Surrogate-model predictions

Task: estimate the ML-predicted HSE06 result for a pair made of a substitutional Fe impurity at the Hf site and a substitutional C impurity at the Hf site in polar orthorhombic hafnium(IV) oxide (space group Pca2_1, orthorhombic).
Answer: E_bind ((C_Hf-Fe_Hf)^× from C_Hf^× + Fe_Hf^×, positive if bound) 0.62 eV